Values estimated by a neural network for real and hypothetical materials (not calculations).

Mg3Zr3AgAu19 (P-3m1) by ML-r2SCAN meta-GGA -> speed of sound (longitudinal) 3.39 km/s
O12Tm3Y5 (Ia-3d, cubic) by ML-r2SCAN meta-GGA -> speed of sound (longitudinal) 5.76 km/s
AlRu2Zn (Pmmm, orthorhombic) by ML-r2SCAN meta-GGA -> speed of sound (longitudinal) 6.14 km/s
Bi2Cu3Tb (C2/m, monoclinic) by ML-r2SCAN meta-GGA -> speed of sound (longitudinal) 3.28 km/s
CaRu2Al2Si (P4/mmm) by ML-r2SCAN meta-GGA -> speed of sound (longitudinal) 6.52 km/s
Y4RhAu3 (Pmm2) by ML-r2SCAN meta-GGA -> speed of sound (longitudinal) 3.64 km/s
Hf2O6PbZn (C2/c, monoclinic) by ML-r2SCAN+U -> speed of sound (longitudinal) 4.89 km/s
H6KNO5Sn3 (P21/c, monoclinic) by ML-r2SCAN+rVV10 -> speed of sound (longitudinal) 3.10 km/s
Al3Re2Zn (P-42m, tetragonal) by ML-r2SCAN meta-GGA -> speed of sound (longitudinal) 5.60 km/s
GaSiP3 (Pnma) by ML-r2SCAN meta-GGA -> speed of sound (longitudinal) 6.82 km/s
P4Si2Zn (C2/m, monoclinic) by ML-r2SCAN meta-GGA -> speed of sound (longitudinal) 6.20 km/s
CaCsKTe3 (Cmcm, orthorhombic) by ML-r2SCAN+rVV10 -> speed of sound (longitudinal) 2.60 km/s
ZnCTeO6 (P-31c) by ML-r2SCAN meta-GGA -> speed of sound (longitudinal) 6.20 km/s
As3Mn2O11 (I-43d, cubic) by ML-r2SCAN+U -> speed of sound (longitudinal) 5.15 km/s
PdBe12 (P-3m1) by ML-r2SCAN meta-GGA -> speed of sound (longitudinal) 8.86 km/s
BaO8PtS2 (C2/m, monoclinic) by ML-r2SCAN meta-GGA -> speed of sound (longitudinal) 3.37 km/s
Cr5O6Se2 (C2/m, monoclinic) by ML-r2SCAN meta-GGA -> speed of sound (longitudinal) 6.51 km/s
Fe6ScTi (P4/mmm, tetragonal) by ML-r2SCAN meta-GGA -> speed of sound (longitudinal) 5.66 km/s
GaO12P3V2 (P-1, triclinic) by ML-r2SCAN+U -> speed of sound (longitudinal) 8.06 km/s
MgNi20Sc3V14 (P63/mcm, hexagonal) by ML-r2SCAN meta-GGA -> speed of sound (longitudinal) 6.13 km/s
CuMg2Ti (P4/mmm, tetragonal) by ML-r2SCAN meta-GGA -> speed of sound (longitudinal) 5.83 km/s
BeGa2Pt2Sr2 (C2/m, monoclinic) by ML-r2SCAN meta-GGA -> speed of sound (longitudinal) 3.35 km/s
MgN6Nb2Zn3 (Aem2, orthorhombic) by ML-r2SCAN meta-GGA -> speed of sound (longitudinal) 6.55 km/s
Ca3In3RhSi2 (P-62m, hexagonal) by ML-r2SCAN meta-GGA -> speed of sound (longitudinal) 4.77 km/s